Machine-learning estimates, not calculations

- 3C-SiC (F-43m), Au occupying one C site and one Te atom in place of a host C atom side by side: surrogate HSE06 (remark: shallow levels aren't counted) +1/0 charge-state transition energy above the VBM 1.44 eV
- diamond cubic Si (Fd-3m), nearest-neighbor pair of a K_i interstitial and an iron interstitial: ML-HSE06 binding energy evaluated at the conduction band's bottom 0.19 eV
- monoclinic HfO2, empty Hf lattice site as a nearest neighbour of a single O interstitial: ML-predicted HSE06 binding energy (positive if they attract) (between neutral defects) 1.94 eV
- Sc2O3 (Ia-3), W on interstitial sites with charge +6, bixbyite: estimated HSE06 diffusion barrier 2.46 eV
- C (carbon) (Fd-3m, No. 227), substitutional vanadium atom paired with a monovacancy: ML-predicted HSE06 hybrid DFT (remark: shallow levels aren't counted) trap depth Ec − Et (0/+1) 4.69 eV
- TiO2, interstitial Ni atom in the +1 charge state, anatase: ML-r2SCAN long-range migration barrier 0.69 eV
- beta-Ga2O3, Be in place of one Ga atom paired with Mn at a Ga site: ML-predicted HSE06 complex binding energy, Be_Ga(-1) + Mn_Ga(0) → Be_Ga–Mn_Ga(-1) 0.13 eV
- alpha-quartz SiO2 (P3221), Re at a site normally held by Si next to the Nb-on-Si substitution: ML-estimated HSE06 (remark: shallow levels aren't counted) 0/-1 ionization level above the VBM 5.87 eV
- monoclinic ZrO2, complex of an extra Cl atom between lattice sites and Al substituting for Zr at nearest-neighbour separation: ML-HSE06 defect-pair binding energy for Al_Zr(0) + Cl_i(+1) → Al_Zr–Cl_i(+1) 1.49 eV
- 2H-AlN, nearest-neighbour configuration of an extra Co atom between lattice sites and C substituting for N: estimated HSE06 binding energy of the pair in charge state -1 0.5 eV
- ZB GaAs, Ga antisite on the As site paired with the vanadium interstitial: surrogate HSE06 (remark: shallow levels aren't counted) (0/+) CTL above the VBM 0.37 eV
- LiTaO3 (R3c), Be interstitial with charge +2, rhombohedral: estimated r2SCAN migration barrier 1 eV
- InGaZnO4 (P2/m), In monovacancy adjacent to Zn occupying one In site, an ordered alloy: estimated HSE06 complex binding energy for total charge 0 0.87 eV
- wurtzite GaN, Ga monovacancy and the W-on-Ga substitution on neighbouring sites: estimated HSE06 binding energy in the neutral charge state 5.13 eV
- SiGe, ordered as zinc blende (the real alloy is random), extra, interstitial carbon atom next to interstitial nitrogen: ML-estimated HSE06 (remark: shallow levels aren't counted) 0/-1 thermodynamic level (from VBM) 0.62 eV
- litharge-type SnO, Cr(i), q = +1: estimated HSE06 rate-limiting migration barrier 0.73 eV
- θ-Al2O3, complex of In replacing an Al atom and N in place of one O atom: estimated HSE06 Fermi-level-dependent binding energy at mid-gap 0.14 eV
- Al (Fm-3m), F migration by the vacancy mechanism, fcc, on Al's site, paired with a vacancy of Al: estimated r2SCAN activation energy for migration 0.92 eV
- zinc-blende BAs, F replacing an As atom next to a F atom at an interstitial site: surrogate HSE06 binding energy of the complex formed via F_As(+1) + F_i(-1) → F_As–F_i(0) 2.48 eV
- CaF2 (Fm-3m), interstitial platinum diffusion, fluorite-type, charge 0: ML-r2SCAN migration enthalpy 1.01 eV
- bulk 2H-MoS2, first-neighbour pair formed by Ge at a site normally held by Mo and Ti on the Mo sublattice: ML-estimated HSE06 (remark: shallow levels aren't counted) 0/-1 level relative to the VBM 0.06 eV
- beta-silicon nitride, O interstitial defect neighboring a vanadium interstitial defect: ML-estimated HSE06 (remark: shallow levels aren't counted) transition level above valence band (-1/-2) 5.12 eV
- zincite (ZnO), P on O's site next to Sn on Zn's site: estimated HSE06 reaction energy gain for P_O(0) + Sn_Zn(+2) → P_O–Sn_Zn(+2) 0.54 eV
- ZnSe (F-43m), La migration by the interstitial mechanism, zinc-blende, charge +3: surrogate r2SCAN energy barrier for diffusion (excluding formation) 1.27 eV